Neural-network predictions for materials that may not exist:

formula	space group	case	method	remark	result
LaOF (001) (P4/nmm)/CdSe (110) (F-43m) heterojunction	-	-	ML-r²SCAN+rVV10 with HSE06 band edges	-	valence band lineup (LaOF measured from CdSe) -1.45 eV
orthorhombic In2Mo3O12	-	In on the Mo site	ML-r²SCAN with HSE06 band edges	further charges may be stable	acceptor ionization energy (0/−1) 3.05 eV
tetragonal ScSiV(101)	I4/mmm	-	ML-BEEF-vdW, on RPBE's structures	-	BEEF-vdW adsorption energy of OH -2.31 eV
Ca30HfAs6S23	P-1	-	ML-r²SCAN and r²SCAN+rVV10	-	high-frequency relative permittivity 5.63
I4/mcm W5Si3(100) on Cmc21 Ge2ON2(010)	-	-	ML-r²SCAN+rVV10	this method failed a lab check	separation work 2.45 J m-2
V2CuZn3Ga2	Fmmm	-	ML-r2SCAN	-	predicted VBM–CBM gap 0.00 eV
amorphous Al68Se32 oxide	-	-	ML-r2SCAN	a learned potential made the glass	static relative permittivity 8.6
Ag (100)/ML BiOI junction	-	-	ML-r²SCAN+rVV10	-	unrelaxed work of separation W_sep 0.50 J m-2